{"formula": "orthorhombic Cu3PS4 (copper thiophosphate)", "sg": "Pmn21, No. 31", "case": "interstitial S (S(i))", "xc": "ML-r2SCAN with HSE06 band edges", "remark": "further charges may be stable", "(0/−1) charge transition level above the VBM [eV]": 1.4}